Approximate values from a learned model.

[ML-r2SCAN] HfGa3 on InAlAs2(110): interface energy per unit area = 0.94 J m⁻²
[ML-r2SCAN] HfSi2 on GaAs(110): interface energy per unit area = 0.70 J m⁻²
[ML-r2SCAN] interface between AuSb₂ and Si(100): interface energy per unit area = 0.70 J m⁻²
[ML-r2SCAN] interface between C₄₉-TiSi₂ and AlGaAs₂(110): interface energy per unit area = 1.11 J m⁻²
[ML-r2SCAN] interface between ZrIr₂ and InGaP₂(001): interface energy per unit area = 0.35 J m⁻²
[ML-r2SCAN] interface between VNi₂Ga and Ga₂AsSb(001): interface energy per unit area = 0.71 J m⁻²
[ML-r2SCAN] interface between TaC and InGaAs₂(001): interface energy per unit area = 1.28 J m⁻²
[ML-r2SCAN] LuSi on GaAs(001): interface energy per unit area = -0.28 J m⁻²
[ML-r2SCAN] interface between Ni₃B and AlGaN₂(0001̄): interface energy per unit area = 2.22 J m⁻²
[ML-r2SCAN] interface between ErS and GaN(101̄0): interface energy per unit area = 0.32 J m⁻²
[ML-r2SCAN] Ta2B on 4H-SiC(000-1): interface energy per unit area = 2.54 J m⁻²
[ML-r2SCAN] interface between WRh₃ and BAs(001): interface energy per unit area = 1.02 J m⁻²
[ML-r2SCAN] interface between Cr and AlN(0001̄): interface energy per unit area = 3.30 J m⁻²
[ML-r2SCAN] interface between TiIr₃ and AlGaN₂(101̄0): interface energy per unit area = 1.92 J m⁻²
[ML-r2SCAN] LaRh2 on InAlP2(001): interface energy per unit area = -0.54 J m⁻²
[ML-r2SCAN] interface between LaGe and 6H-SiC(0001̄): interface energy per unit area = 1.75 J m⁻²